Neural-network predictions for real and hypothetical materials (not calculations)

Formula; Symmetry; System; Method; Remark; Result
AgGeSbO₅; C2/c, monoclinic; substitutional tungsten on the antimony site, in the growth that favours it most; ML-r2SCAN with HSE06 band edges; further charges may be stable; defect formation energy of the 0 charge state for EF at the valence band edge 1.79 eV
Ca10Cu5WMo4O30; C2/m; -; ML-r2SCAN meta-GGA; -; formation energy E_f calculated with spin–orbit coupling (SOC) -2.39 eV atom⁻¹
CsAl₆O₂N₅; I4̄2m, tetragonal; -; ML-r2SCAN meta-GGA; -; vibrational free energy at 600 K 1 meV/atom
Li₄YAl₃; R3, rhombohedral; -; ML-r2SCAN meta-GGA; -; elastic modulus 77 GPa
SrCa₁₀LaAl₄Ir; Cm, monoclinic; -; ML-r2SCAN meta-GGA; -; negative of the ratio of the real to the imaginary part of the permittivity at 633 nm 0.48
MgNbAl8Co9Ni; F-43m; -; ML-r2SCAN meta-GGA; -; R at λ = 450 nm 47.6 %
P₁₁Ga₅; Pm3̄m, cubic; -; ML-r2SCAN meta-GGA; -; R_min at the reflectivity dip 35.2 %
a-Al₀.₃₈Ba₀.₃₅Lu₀.₂₇O₁.₃₃; -; -; ML-r2SCAN+rVV10; a learned potential made the glass; bond length (mean) 2.329 Å
Li₂BaThF₈; I4̄m2, tetragonal; -; ML-r2SCAN meta-GGA; -; estimated minimum direct band gap with spin-orbit coupling 7.64 eV
CaGe(SbO₄)₂; C2/m, monoclinic; -; ML-HSE06 hybrid DFT; -; estimated min. direct gap 3.54 eV
Sn₅H₁₄AsF₃O₂P₂; P1̄, triclinic; -; ML-r2SCAN+rVV10 shifted to the HSE06 gap; -; long-wavelength index of refraction 2.06
TaTi₄Re₃P₄N₃(101̄5) surface; P6₃mc, hexagonal; -; ML-r2SCAN meta-GGA; -; azimuthally averaged tensile surface stress 2.07 N/m